Estimates for ideal, clean interfaces

tetragonal Ba2CaWO6(112) covered by cubic Ge(100) by ML-predicted r2SCAN+rVV10 => work of separation 1.3 J/m²
rhombohedral NaYS2(10-14) covered by orthorhombic Nb2C(100) by ML-predicted r2SCAN+rVV10 (remark: this method failed a lab check: work of separation) => work of separation 1.3 J/m²
Fddd TiGe2(111) on R-3m MoB2(10-14) by ML-predicted r2SCAN+rVV10 => work of separation 2.5 J/m²
cubic RbI(110) covered by orthorhombic Sc2S3(001) by ML-predicted r2SCAN+rVV10 => work of separation 0.6 J/m²
Fm-3m Pt(100) on P3112 V6C5(0001) by ML-predicted r2SCAN+rVV10 => work of separation 5.2 J/m²
hexagonal Ti(10-11) covered by cubic LaMg(100) by ML-predicted r2SCAN+rVV10 => work of separation 2.3 J/m²
I41/amd CaCrO4(100) on P63/mmc SrIn2P2(0001) by ML-predicted r2SCAN+rVV10 => work of separation 0.9 J/m²
orthorhombic BeSiN2(010) covered by tetragonal MnF2(100) by ML-predicted r2SCAN+rVV10 => work of separation 1.5 J/m²
monoclinic LaTaO4(001) covered by cubic SrHg(110) by ML-predicted r2SCAN+rVV10 (remark: this method failed a lab check: work of separation) => work of separation 1.2 J/m²
cubic LiH(100) covered by orthorhombic NiSb2(101) by ML-predicted r2SCAN+rVV10 (remark: this method failed a lab check: work of separation) => work of separation 0.4 J/m²
hexagonal BN(0001) covered by cubic SrMg(110) by ML-predicted r2SCAN+rVV10 (remark: this method failed a lab check: work of separation) => work of separation 0.4 J/m²
cubic Rb2PtCl6(110) covered by cubic Y2C3(110) by ML-predicted r2SCAN+rVV10 (remark: this method failed a lab check: work of separation) => work of separation 2.1 J/m²